Values estimated by a neural network for materials that may not exist (not simulated directly)

formula & space group & method & estimated E$_g$ [eV] \\
\hline
Cs5 O6 Pu1 & P$\bar{3}$1m, trigonal & ML-HSE & 3.25 \\
Cr3 La2 O18 Sc4 & I$\bar{4}$2m, tetragonal & ML-HSE & 3.37 \\
B1 O8 Rb1 Si3 & P2$_1$, monoclinic & ML-HSE & 7.17 \\
Cs1 S1 Si1 Te2 Tl1 & C2/m, monoclinic & ML-HSE & 2.26 \\
InV10Cu7 & C2/m & ML-HSE & 0.00 \\
Li3Ti3V4Ni2O18 & P-1 & ML-HSE & 2.18 \\
Cl4 K2 Np1 O2 & P$\bar{1}$, triclinic & ML-HSE & 3.44 \\
Cu16ZnGa6ZrB8Te32 & P-4 & ML-GW (G0W0@r2SCAN) & 1.03 \\
GdNBr & P-3m1 & ML-HSE & 0.94 \\
In2 K2 Te3 & Fmm2, orthorhombic & ML-HSE & 1.61 \\
Cd1 In1 Sb1 Se1 & R3m, rhombohedral & ML-HSE & 0.48 \\
C$_2$H$_7$BaO$_8$P & P2$_1$/c, monoclinic & ML-HSE & 6.76 \\
KBeP & Pnma & ML-GW (G0W0@HSE06) & 3.49 \\
In3 S4 Se1 & Cm, monoclinic & ML-HSE & 0.33 \\
BaIn2Se4 & Cccm & ML-HSE & 2.71 \\
Au1 Mg1 Sr2 & Fm$\bar{3}$m, cubic & ML-HSE & 0.00 \\